Estimates for ideal, clean interfaces

estimated r²SCAN+rVV10 run on FeAl6(001) [Cmcm] grown on Nb2C(201) [Pnma] finished: work of separation = 3.81 J/m²
estimated r²SCAN+rVV10 run on GdScO3(001) [Pnma] grown on Sr2TiO4(001) [I4/mmm] finished: work of separation = 1.05 J/m²